Rough figures, taken from calculations and perturbed at random.

Note that the approximate r2SCAN transition level above valence band (+3/+1) for the yttrium–carbon complex (Y_Hf–C_O) in ferroelectric orthorhombic HfO2 (remark: the host may rearrange around C_O–Y_Hf(+3)) is 2.37 eV.
Result for interstitial O in beta-Ga2O3 (C2/m), approximate r2SCAN level, transition level above valence band (0/-2): about 2.42 eV.
The table lists the approximate PBE0 transition level above valence band (-1/-3) for the copper–carbon complex (Cu_i–C_O) in quartz (SiO2) (P3_221, no. 154) (remark: the host may rearrange around C_O–Cu_i(-3); C_O–Cu_i(-3) may not be converged) as 7.93 eV.
Entry for the nitrogen–hydrogen complex (N_i–H_i) in monoclinic HfO2 (P2_1/c, no. 14) (remark: H_i–N_i(-2) can rearrange into a lower defect; the host may rearrange around H_i–N_i(-2); H_i–N_i can rearrange into a lower defect): approximate HSE06 transition level above valence band (0/-2) = about 3.4 eV.
Approximate HSE06 puts the transition level above valence band (0/-1) for the lanthanum–calcium complex (La_Al–Ca_Al) in sapphire (Al2O3) at about 1.77 eV.
Entry for the vacancy–sulfur complex (V_Si–S_C) in 4H-SiC (remark: S_C–v_Si can rearrange into a lower defect): approximate HSE06 transition level above valence band (-1/-2) = 2.18 eV.
Density functional theory with approximate HSE06 puts the transition level above valence band (+1/0) for the nitrogen–magnesium complex (N_O–Mg_Hf) in monoclinic HfO2 at 2.4 eV.
Using approximate HSE06, we find that the transition level above valence band (+2/-1) for the vacancy–niobium complex (V_Sr–Nb_Ti) in tetragonal SrTiO3 (I4/mcm, no. 140) (remark: sensitive to the host's soft mode; the perfect host can distort, which the reference lacks; the host may rearrange around Nb_Ti–v_Sr(+2); a lower state of Nb_Ti–v_Sr(+2) may be missing) is about 0.73 eV.
In approximate r2SCAN, the transition level above valence band (+1/-1) associated with the magnesium–fluorine complex (Mg_Ti–F_O) in antiferrodistortive SrTiO3 (remark: sensitive to the host's soft mode; the perfect host can distort, which the reference lacks; the host may rearrange around F_O–Mg_Ti(+1)) is about -0.4 eV.
The short answer is that the approximate r2SCAN transition level above valence band (+2/+1) for a vacancy of La next to a vacancy of O in hexagonal La2O3 (P-3m1) (remark: the host may rearrange around v_La–v_O(+2); a lower state of v_La–v_O(+2) may be missing; the host may rearrange around v_La–v_O(+1)) is 0.1 eV.
